These calculated values have been blurred a little, so none is exact.

Property: valence band step from GaSe to SnS2; system: 1L-GaSe/1L-SnS2 (remark: this method failed a lab check: barrier for holes); approximate r2SCAN+rVV10 with HSE06 band edges value: -0.99 eV.
The approximate r2SCAN+rVV10 with HSE06 band edges data give the valence band step from BiTeBr to In2Se3-tet for 1L-BiTeBr/1L-In2Se3-tet (remark: this method failed a lab check: barrier for holes) as about 1.42 eV.
The valence band step from InSe to SnS2 obtained with approximate r2SCAN+rVV10 with HSE06 band edges for 1L-InSe/1L-SnS2 (remark: this method failed a lab check: barrier for holes) is about -1.1 eV.
The approximate r2SCAN+rVV10 with HSE06 band edges valence band step from CdCl2 to YOBr for CdCl2 on YOBr (remark: this method failed a lab check: barrier for holes) is 1.1 eV.
For 1L-MgCl2/1L-WSi2N4 (remark: this method failed a lab check: barrier for holes), we find the approximate r2SCAN+rVV10 with HSE06 band edges valence band step from MgCl2 to WSi2N4 to be about 3.56 eV.
If you need the valence band step from YOI to SnS2 for 1L-YOI/1L-SnS2 (remark: this method failed a lab check: barrier for holes), approximate r2SCAN+rVV10 with HSE06 band edges gives about -0.6 eV.
Method: approximate r2SCAN+rVV10 with HSE06 band edges; property: valence band step from GaS to ZrS3; structure: GaS on ZrS3 (remark: this method failed a lab check: barrier for holes); value: about 0.17 eV.
Checked the approximate r2SCAN+rVV10 with HSE06 band edges valence band step from CdI2 to HfSe2 for 1L-CdI2/1L-HfSe2 (remark: this method failed a lab check: barrier for holes) and got about 0.87 eV.
What does approximate r2SCAN+rVV10 with HSE06 band edges give for the valence band step from PtSeS to MoSe2 of 1L-PtSeS/1L-MoSe2 (remark: this method failed a lab check: barrier for holes)? 1.0 eV.
